formula  symmetry  case  theory  remark  result
Si (110) with an Au3Cu overlayer, with segregated Se  -  -  ML-r2SCAN with HSE06 band edges  this method failed a lab check  n-type Schottky barrier 0.4 eV
Cu3PdO4  P4122  -  ML-DFT-HSE06  -  high-frequency relative permittivity 6.2
P-4m2 Ga2AsP(100) [zincblende (110)] on Fm-3m NiO(100)  -  -  ML-r2SCAN+rVV10 with HSE06 band edges  -  valence band offset ΔEv (positive if lower in the substrate) 1.0 eV
junction between Ga0.5625In0.4375As and AlP0.1875As0.8125 grown on InP(001)  -  -  ML-HSE06 + SOC  this method failed a lab check  valence band offset ΔEv (positive if lower in the second layer) 0.4 eV
PdTa on amorphous SiO2  -  -  ML-DFT-r2SCAN  a learned potential made the glass; this method failed a lab check  EWF 4.3 eV
non-crystalline GeSbSeS (atomic ratio Ge:Sb:Se:S = 17:8:37:38)  -  -  ML-r2SCAN+D3  a learned potential made the glass  formation energy E_f -0.1 eV per atom
WCr2Si6  C222  -  ML-r2SCAN+rVV10, without spin-orbit coupling, over all directions  -  electron effective mass m* 0.8 mₑ
non-crystalline Si:H (75 at.% Si and 25 at.% H, ρ = 2.124 g/cm³)  -  -  ML-r2SCAN+rVV10  a learned potential made the glass  ΔEf 0.2 eV per atom
non-crystalline InSnTe (atomic ratio In:Sn:Te = 41:29:30)  -  -  ML-r2SCAN+rVV10  a learned potential made the glass  ΔEf -0.1 eV per atom
non-crystalline Ga23.9Mg13.7Lu5.1O57.3  -  -  ML-r2SCAN+rVV10  a learned potential made the glass  mass density ρm 5.3 g/cc
Im-3m Fe(111) on R-3m MgCN2(01-12)  -  -  ML-r2SCAN+rVV10  this method failed a lab check  W_sep 0.9 J/m²
MgNi2Sb6Rh3  P2/m  -  ML-r2SCAN+rVV10  -  predicted E_gap 0.0 eV
amorphous Co46Fe16P31Nb7  -  -  ML-DFT-r2SCAN  a learned potential made the glass; the modulus is about 15% above a fully relaxed glass's  E 173 GPa
CoSc2IrO8  Cmmm  -  ML-r2SCAN+U  -  shear modulus 75 GPa
TiSn14GeO32  R-3  O self-interstitial  ML-r2SCAN with HSE06 band edges  further charges may be stable  (0/-1) acceptor level above the valence band 2.7 eV
amorphous Hf66Ti30Al4 oxide  -  -  ML-r2SCAN+rVV10  a learned potential made the glass  mass density ρm 7.8 g/cc
Ti2FeB2  P4/mbm  (201) surface  ML-DFT-r2SCAN  -  E_vac − EF 4.4 eV
(NF4)(BF4)  P-43m  -  ML-r2SCAN+rVV10  -  hole effective mass 24 mₑ
Al0.3125Ga0.6875Sb/In0.25Al0.75As on GaAs(110)  -  -  ML-HSE06 + SOC  this method failed a lab check  valence band offset ΔEv (positive if lower in the second layer) 1.4 eV
C14H10N2O6P  P-1  -  ML-DFT-HSE06  -  predicted E_gap 3.0 eV
Zn4Si26HgP4  Cc  -  ML-r2SCAN+rVV10  -  electron effective mass m* 0.4 mₑ
CeSc4In2H2Se10  C2/m  -  ML-r2SCAN+rVV10  -  electron effective mass m* 8 mₑ
Co3Rh4Pt (01-12) surface  P3m1  -  ML-RPBE  -  RPBE-calculated hydrogen adsorption energy ΔE_H* -0.4 eV
1L-GaSe on a Ru (10-11) electrode  -  -  ML-r2SCAN+rVV10  -  energy per unit area to separate the interface into unrelaxed slabs 1.2 J/m²
La2ScIn  P4/mmm  (111) surface  ML-DFT-r2SCAN  -  E_vac − EF 3.3 eV
FeGeS2 (20-1) surface  C2/c  from the bulk band edges  ML-DFT-HSE06  -  ionization potential (IP) 5.4 eV
non-crystalline SbTe (atomic ratio Sb:Te = 97:3)  -  -  ML-DFT-r2SCAN  a learned potential made the glass  total dielectric constant (electronic + ionic) 35
amorphous Al0.9Sm0.1O1.5 on Si  -  -  ML-r2SCAN with hybrid band edges  a learned potential made the glass; this method failed a lab check; 4f levels left out  conduction band offset (insulator minus the semiconductor) 1.6 eV
non-crystalline Al21.3Hf20.5O29.1N29.1  -  -  ML-r2SCAN with HSE06's shift  a learned potential made the glass; this method failed a lab check  predicted optical band gap Eg from the Tauc plot 3.7 eV
rutile-structured MgF2 (110)–Cu (111) interface  -  -  ML-r2SCAN+rVV10  this method failed a lab check  W_sep 0.5 J/m²
Gd2MgGe2 (221) surface  P4/mbm  -  ML-DFT-PBEsol  -  E_vac − EF 3.6 eV
non-crystalline Mg36.5Al8Si2.3O53.2  -  -  ML-DFT-r2SCAN  a learned potential made the glass  predicted energy gap including band tails 3.5 eV